ML estimates for real and hypothetical materials.

ML-r2SCAN+rVV10 gives amorphous Ga22As40Se38 (remark: a learned potential made the glass) a Young modulus of 30.7 GPa.
ML-r2SCAN+rVV10 with HSE06 band edges gives ZrIr$_{3}$(110) deposited on monoclinic Al$_{2}$O$_{3}$(100) (remark: this method failed a lab check) a φ$_{Bn}$ of 2.29 eV.
ML-r²SCAN predicts that amorphous Si–Mg–Ti–O–N (24.5 at.% Si, 11.1 at.% Mg, 2.7 at.% Ti, 54.3 at.% O and 7.4 at.% N) (remark: a learned potential made the glass) has an estimated E$_{gap}$ (incl. tail states) of 2.67 eV.
ML-r2SCAN with HSE06 band edges predicts that a La$_{2}$Sn$_{5}$/AlN(000-1) Schottky contact (remark: this method failed a lab check) has a φ$_{Bn}$ of 2.97 eV.
ML-r2SCAN+U gives ZnMnGeO4 in P4322 an effective mass of electrons of 0.31 m_e.
ML-r²SCAN gives a neutral O vacancy in NbO(PO4) in Pnma (O-rich) a defect formation energy of 4.53 eV.
ML-r²SCAN gives a CoSb/Ge(111) Schottky contact an interfacial energy of 0.74 J/m^2.
ML-HSE06 gives the PbFCl-type NdOCl(001) surface (from the bulk band edges) (remark: 4f levels left out) an E$_{vac}$ − E$_{VBM}$ of 8.13 eV.
ML-r²SCAN predicts that monoclinic Sr$_{2}$Ca$_{8}$Al in C2/m, monoclinic has a bare plasma frequency ω$_{pl}$ of 2.07 eV.
ML-r2SCAN+rVV10 gives amorphous GaAsSe (atomic ratio Ga:As:Se = 32:31:37) (remark: a learned potential made the glass) a density (d) of 4.84 g/cm3.
ML-r²SCAN gives tetragonal Mg$_{2}$Ga in I4/mcm, tetragonal a ρ(300 K) of 11.3 μΩ-cm.
ML-r2SCAN+rVV10 gives Th$_{3}$N$_{4}$(01-15) on a BeTe(110) substrate (remark: this method failed a lab check) a separation work of 1.13 J/m^2.
ML-r2SCAN+rVV10 gives amorphous Bi58Al24Zr18 oxide (remark: a learned potential made the glass) a per-atom formation energy of -2.22 eV atom⁻¹.
ML-r2SCAN+rVV10 gives monoclinic AgAsSe$_{3}$ in P2$_{1}$, monoclinic an estimated electronic band gap of 0.90 eV.
ML-r2SCAN+rVV10 with HSE06 band edges gives an orthorhombic BaTiO$_{3}$(100)/K$_{2}$HgO$_{2}$(001) stack a valence band step from K$_{2}$HgO$_{2}$ to BaTiO$_{3}$ of 0.61 eV.
ML-HSE06 gives CsTlGeS3 in P-1 an estimated electronic band gap of 2.91 eV.
ML-r2SCAN with HSE06 band edges gives a Hf$_{2}$Pd/3C-SiC(110) Schottky contact (remark: this method failed a lab check) a φ$_{Bn}$ of 0.36 eV.
ML-HSE06 with spin–orbit coupling gives Hg0.25Cd0.75Se0.375Te0.625/Hg0.125Cd0.875Te on CdTe(001) (remark: this method failed a lab check) a valence band step from Hg$_{0.125}$Cd$_{0.875}$Te to Hg$_{0.25}$Cd$_{0.75}$Se$_{0.375}$Te$_{0.625}$ of -0.04 eV.
ML-r²SCAN predicts that hexagonal Pa$_{3}$Tc$_{2}$GaSn$_{3}$ in P-62m, hexagonal has an incompressibility of 131 GPa.
ML-r²SCAN gives tetragonal Tm$_{4}$Ag$_{3}$Mg in I4/m, tetragonal a shear modulus of 26.5 GPa.
ML-r²SCAN predicts that a neutral Sb vacancy in SbAsSeS2 in P21 (Sb-rich) has a defect formation energy of 1.99 eV.
an ML model of a learned potential predicts that amorphous Ge–Al–La–Sr–O (19.4 at.% Ge, 8.1 at.% Al, 6.6 at.% La, 2.6 at.% Sr and 63.4 at.% O) has a mass per unit volume of 4.08 g/cm3.
ML-r2SCAN+rVV10 gives NaHF$_{2}$(11-20) on a Ta(100) substrate, coincidence cell 2 (remark: this method failed a lab check) a separation work of 1.08 J/m^2.
ML-r2SCAN with HSE06 band edges predicts that the $\mathrm{Pb_{i}}$ defect in monoclinic NaPb$_{2}$NpO$_{6}$ in P2$_{1}$/c, monoclinic (optimal growth conditions for forming the defect) (remark: further charges may be stable) has an energy of defect formation with the Fermi level at the gap centre of 2.06 eV.